Estimated by a model fitted to DFT

| Formula | Space group | Case | Theory | Result |
|---|---|---|---|---|
| Cu2O | Pn-3m | interstitial Ru with charge +2, cuprite | surrogate HSE06 | hopping barrier for long-range diffusion 1.09 eV |
| zircon, ZrSiO4 | - | +3 state of the As interstitial | ML-predicted HSE06 | rate-limiting migration barrier 1.37 eV |